Estimated by a model fitted to DFT

Crystal & Theory & Remark & Ideal work of separation [J m⁻²] \\
\hline
cubic HoTl(111) grown on bcc tungsten(111) & ML-predicted r2SCAN+rVV10 & - & 3.46 \\
zinc oxide (10−10) (wurtzite structure)–AgMg(110) interface & ML-predicted r2SCAN+rVV10 & this method failed a lab check: a work of adhesion's change between two substrates & 1.43 \\
cubic NiMnSb(111) grown on fcc copper(110) & ML-predicted r2SCAN+rVV10 & - & 3.33 \\
rhombohedral RbYS₂(0001) grown on rhombohedral Ba₂PCl(01-12) & ML-predicted r2SCAN+rVV10 & - & 0.93 \\
rhombohedral trinickel diselenide (10-11) grown on cubic BaMoO₃(100) & ML-predicted r2SCAN+rVV10 & - & 1.38 \\
trigonal dititanium oxide (10-10) grown on orthorhombic SrSi₆N₈(100) & ML-predicted r2SCAN+rVV10 & this method failed a lab check: work of separation & 4.55 \\
α-Ga(001) grown on PuBr3-type dysprosium chloride (010) & ML-predicted r2SCAN+rVV10 & this method failed a lab check: work of separation & 0.3 \\
stannite Cu₂CdGeTe₄(110) grown on rhombohedral KYS₂(10-14) & ML-predicted r2SCAN+rVV10 & - & 0.53 \\
cubic TaIr₃(100) grown on tetragonal Ir₃Si(101) & ML-predicted r2SCAN+rVV10 & - & 5.91 \\
Fm-3m YH2(110) on P-3m1 Ba3MgNb2O9(11-20) & ML-predicted r2SCAN+rVV10 & this method failed a lab check: work of separation & 1.54 \\
cubic LaPd₃(100) grown on orthorhombic SRO(010) & ML-predicted r2SCAN+rVV10 & - & 3.54 \\
Pnnm NiSb2(101) on P42/mnm RuO2(100) & ML-predicted r2SCAN+rVV10 & - & 1.3 \\
orthorhombic nickel germanide (011) grown on trigonal Ni₂In₃(10-10) & ML-predicted r2SCAN+rVV10 & - & 2.66 \\
rhombohedral antimony(0001) grown on orthorhombic CsS(101) & ML-predicted r2SCAN+rVV10 & this method failed a lab check: work of separation & 0.21 \\
tetragonal NiSi₃P₄(100) grown on tetragonal Ba₄As₂O(001) & ML-predicted r2SCAN+rVV10 & - & 1.08 \\
P63/mmc Mg(10-11) on Im-3m Ta(110) & ML-predicted r2SCAN+rVV10 & - & 2.58 \\
orthorhombic BaPd(111) grown on orthorhombic Pd₃S(110) & ML-predicted r2SCAN+rVV10 & - & 2.38 \\
Pm-3m YAg(110) on Fm-3m Ac(111) & ML-predicted r2SCAN+rVV10 & - & 1.75 \\
tetragonal Hf₂Ge(112) grown on rhombohedral MgB₉N(0001) & ML-predicted r2SCAN+rVV10 & this method failed a lab check: work of separation & 3.93 \\
cubic YbHg(111) grown on antifluorite lithium oxide (111) & ML-predicted r2SCAN+rVV10 & this method failed a lab check: work of separation & 0.59 \\
cubic LaCd(111) grown on hexagonal beryllium oxide (0001)B & ML-predicted r2SCAN+rVV10 & this method failed a lab check: work of separation & 1.91 \\
orthorhombic copper germanium telluride (010) grown on tetragonal Cu₂HgSiTe₄(001) & ML-predicted r2SCAN+rVV10 & this method failed a lab check: work of separation & 0.38 \\
cementite-type Cr₃C(001) grown on hexagonal ruthenium(10-10) & ML-predicted r2SCAN+rVV10 & - & 6.06 \\
rock-salt magnesium oxide (100) grown on monoclinic indium tantalate (110) & ML-predicted r2SCAN+rVV10 & - & 1.08 \\